Tc2HfBr3F6 (space group I4/mmm, tetragonal); ML-HSE06; predicted band gap: 0.42 eV
Tb-V-Al compound TbVAl6 (space group P-1, triclinic); ML-r2SCAN; bulk modulus: 89 GPa
Zr-Ni-Sn-In compound Zr15Ni16Sn14In2 (space group P-62m, hexagonal); ML-r2SCAN; predicted band gap: 0.00 eV
La2Si2O7 (space group Fd-3m, cubic); ML-HSE06; predicted band gap: 5.29 eV